# Neural-network predictions for real and hypothetical materials

* NiTiF6 (R-3): ML-r2SCAN+U vibrational free energy (1000 K) -254 meV/atom
* TiPtGe (F$\bar{4}$3m): ML-r2SCAN largest longitudinal d 0.5 pC/N
* IrOTe (P4/nmm): ML-r2SCAN magnetisation 0.020 T
* Gd2V2Pd3Rh6 (C2/c): ML-r2SCAN elastic constant (C44) 66.5 GPa